| Formula | Space group | Case | Functional | Remark | Result |
|---|---|---|---|---|---|
| LiZnAgGeS4 | Pmn21, #31 | point defect v_S^0, S-rich | ML-r²SCAN | - | ΔE_f 2.1 eV |
| a-Si-Ti-O (cation ratio Si:Ti = 74:26) | - | - | ML-r2SCAN+rVV10 | a learned potential made the glass | modulus of elasticity in tension 63 GPa |
| R-3m Bi4Se3(0001) on Fd-3m ScNi2(100), fit 3 | - | - | ML-r2SCAN+rVV10 | this method failed a lab check | work of separation 2.6 J/m² |
| ZnBe13S15 | P3m1, #156 | Zn_i migration, ion charge: 1, path: the easiest | ML-r2SCAN+rVV10 on a learned potential's paths | - | migration energy barrier 0.6 eV |
| HfSnO4 | Pbca, #61 | - | ML-TASK | - | predicted band-gap energy 4.4 eV |
| Al3Sn | Fm-3m, #225 | (111) facet | ML-r²SCAN | - | work function Φ 4.1 eV |
| Be4SeS3 | P-43m, #215 | point defect F_S | ML-r2SCAN+rVV10 with HSE06 band edges | further charges may be stable | (+/0) thermodynamic transition level above the valence band edge 3.2 eV |
| potassium orthomolybdate | C2/m, #12 | - | ML-r²SCAN | - | ε_elec from r2SCAN 2.6 |
| a-S-Te-Si-Ge-Sb (19 at.% Te, 14 at.% Si, 11 at.% Ge and 7 at.% Sb, balance S) | - | - | ML-HSE06 | a learned potential made the glass | predicted bandgap energy with band tails omitted 2.3 eV |
| Co4CBi5 | I4/m, #87 | - | ML-r²SCAN | - | unscreened plasma frequency 2.8 eV |
| ScMn2C2 | Fddd | - | ML-r²SCAN | - | heat of formation -0.2 eV per atom |
| ZnAlN | P4/nmm, #129 | - | ML-r²SCAN | without LO-TO splitting | highest optical phonon frequency at Γ 787 cm^-1 |
| scandium monosilicate | C2, #5 | - | ML-r2SCAN+U | - | rigidity modulus 67 GPa |
| Sr(HSeO4)2·H2O | P21/c, #14 | - | ML-r2SCAN+rVV10 | - | hole effective mass 16 mₑ |
| RuPd2Pt9 | P4/mmm, #123 | (001) facet | an ML model of the study of adsorption in HSE06+D4 (starting from r2SCAN's structures) | - | adsorption energy ΔE_N calculated with HSE06+D4 0.4 eV |
| amorphous Si0.7Zr0.3O2 on SiGe | - | - | ML-r2SCAN with hybrid band edges | a learned potential made the glass; this method failed a lab check | conduction band offset (CBO, barrier for electrons) 2.8 eV |